Estimates, from a fitted model

Columns: ML-estimated bulk modulus [GPa]; ML-estimated enthalpy of formation ΔH_f [eV atom⁻¹]; ML-estimated highest phonon frequency [cm⁻¹]; ML-estimated atomic volume [Å³ per atom]
CeB$_{2}$ 143 -0.70 714 12.76
Mo$_{15}$Te$_{19}$ 34.7 -0.28 261 25.1
Cs2AlTeF9 20.6 -2.98 653 17.64
CdPt$_{3}$ 212 -0.21 188 15.73
Ba$_{0.22}$K$_{0.78}$Fe$_{2}$As$_{2}$ 48.4 -0.42 289 20.7
EuSiF$_{7}$ (P2$_{1}$, no. 4) 44.1 -3.77 810 13.02
KCrSi$_{2}$O$_{6}$ 105 -2.83 1050 11.90
ReIrNiFe 274 -0.09 245 12.85
MgAl0.4In1.6Si2 60 -0.05 342 21.6
CsNdW$_{2}$O$_{8}$ (Pbcn, no. 60) 83 -2.69 946 15.10
SmCuGe 87 -0.70 227 19.88
PrC5S8 16.9 -0.22 1355 21.7
CaKMg$_{2}$F$_{7}$ 69 -3.83 582 13.09
ZrNiGa 149 -0.70 262 15.72
CaIrBi 95 -0.53 221 23.3
BaGd2Al2O7 155 -3.62 742 12.27
Fe(AlSe$_{2}$)$_{2}$ 40.6 -0.89 410 23.2
Tl$_{1.78}$Co$_{0.22}$Mn$_{2}$O$_{7}$ 185 -1.46 706 11.23
EuIrO$_{3}$ 198 -2.14 611 12.00
NaYCCl$_{2}$O$_{3}$ 36.7 -2.39 1609 17.46
Tl1.9Cd0.1Mn2O7 (Fd-3m) 205 -1.46 699 11.15
PPt$_{2}$ 211 -0.44 360 15.04
TaNbV 193 -0.06 319 16.82
BCo$_{2}$N$_{2}$ 237 -0.27 1221 8.28